NaTaxSb1−xO3 (x = 0.75)/BaZrO3 heterojunction, (001) orientation, at the in-plane lattice constant of SrTiO3
functional: an ML model of a dielectric-dependent hybrid with spin–orbit coupling
remark: this method failed a lab check
valence band offset (NaTa0.75Sb0.25O3 relative to BaZrO3): -0.24 eV

1L BiOCl supported on PdTe2
functional: ML-r²SCAN+rVV10
unrelaxed W_sep: 0.22 J/m^2

CuMnSbO4F2 [Pna21], at 300 K
functional: ML-r²SCAN+U
lattice thermal conductivity κ_l in the absence of isotopic disorder: 6.0 W/(m·K)

Lu6Mg3O2N2Te6F2 [P-1]
functional: ML-DFT-HSE06
predicted bandgap: 2.03 eV